According to ML-DFT (r2SCAN), amorphous Lu61Ge39 oxide (remark: a learned potential made the glass) has a static dielectric constant of 12.7. At the ML-DFT (r2SCAN) level, amorphous As29Ga25Si22Te24 (remark: a learned potential made the glass) shows a static dielectric constant of 16.3. According to ML-DFT (r2SCAN), amorphous 42SiO2–41ZnO–17WO3 (mol%) (remark: a learned potential made the glass) has a static dielectric constant of 7.6. According to ML-DFT (r2SCAN), a-Sn9Se71S20 (remark: a learned potential made the glass) has a static dielectric constant of 8.1. According to ML-DFT (r2SCAN), amorphous 56.2Ta2O5–17.2WO3–14.1SiO2–12.5ZrO2 (mol%) (remark: a learned potential made the glass) has a static dielectric constant of 16.0. At the ML-DFT (r2SCAN) level, amorphous Y31Hf27Al25Ta17 oxide (remark: a learned potential made the glass) shows a static dielectric constant of 17.0. According to ML-DFT (r2SCAN), a-Ga32Si12Se56 (remark: a learned potential made the glass) has a static dielectric constant of 10.8. At the ML-DFT (r2SCAN) level, amorphous Si70B18P12 oxide (remark: a learned potential made the glass) shows a static dielectric constant of 3.81. According to ML-DFT (r2SCAN), amorphous Sn21Se46Si33 (remark: a learned potential made the glass) has a static dielectric constant of 14.9. According to ML-DFT (r2SCAN), amorphous 58.1SiO2–25.6TiO2–11.6B2O3–4.7Ga2O3 (mol%) (remark: a learned potential made the glass) has a static dielectric constant of 5.86. At the ML-DFT (r2SCAN) level, amorphous 92GeO2-8ZnO (mol%) (remark: a learned potential made the glass) shows a static dielectric constant of 6.20. According to ML-DFT (r2SCAN), a-Ge14Se30Te56 (remark: a learned potential made the glass) has a static dielectric constant of 21.1.